ML estimates for real and hypothetical materials

With an ML model of a dielectric-dependent hybrid + spin-orbit coupling, we obtain for the SrSn0.25Ti0.75O3/KTa0.25Nb0.75O3 heterojunction, (001) orientation, at the in-plane lattice constant of LaInO3 (remark: this method failed a lab check) a conduction band offset (KTa0.25Nb0.75O3 relative to SrSn0.25Ti0.75O3) of -0.6 eV.